{"formula": "Si0.87Y0.13OxNy glass (N/(N+O) = 0.63)", "xc": "ML-r²SCAN+rVV10", "remark": "a learned potential made the glass", "E-modulus [GPa]": 171}
{"formula": "Nb0.66Ti0.34O2.33 glass", "xc": "ML-r²SCAN+rVV10", "remark": "a learned potential made the glass", "E-modulus [GPa]": 82}
{"formula": "Si0.45P0.34K0.21O1.855 glass", "xc": "ML-r²SCAN+rVV10", "remark": "a learned potential made the glass", "E-modulus [GPa]": 37.8}
{"formula": "amorphous Co74Zr12Fe14", "xc": "ML-DFT (r2SCAN)", "remark": "a learned potential made the glass; the modulus is about 15% above a fully relaxed glass's", "E-modulus [GPa]": 145}
{"formula": "non-crystalline Ca67Fe10Zr23", "xc": "ML-DFT (r2SCAN)", "remark": "a learned potential made the glass; the modulus is about 15% above a fully relaxed glass's", "E-modulus [GPa]": 22.0}
{"formula": "amorphous Ge5S62Te33", "xc": "ML-r²SCAN+rVV10", "remark": "a learned potential made the glass", "E-modulus [GPa]": 14.6}
{"formula": "non-crystalline Ca23Co36Ta17Zr24", "xc": "ML-DFT (r2SCAN)", "remark": "a learned potential made the glass; the modulus is about 15% above a fully relaxed glass's", "E-modulus [GPa]": 53}
{"formula": "Al0.54Hf0.33Ta0.13O1.795 glass", "xc": "ML-r²SCAN+rVV10", "remark": "a learned potential made the glass", "E-modulus [GPa]": 146}
{"formula": "Si0.86Al0.08Y0.06O1.93 glass", "xc": "ML-r²SCAN+rVV10", "remark": "a learned potential made the glass", "E-modulus [GPa]": 70}
{"formula": "Sn0.82Zr0.18O2 glass", "xc": "ML-r²SCAN+rVV10", "remark": "a learned potential made the glass", "E-modulus [GPa]": 130}
{"formula": "Ge41S48Se11 glass", "xc": "ML-r²SCAN+rVV10", "remark": "a learned potential made the glass", "E-modulus [GPa]": 25.1}
{"formula": "non-crystalline B18Fe71Ta11", "xc": "ML-DFT (r2SCAN)", "remark": "a learned potential made the glass; the modulus is about 15% above a fully relaxed glass's", "E-modulus [GPa]": 171}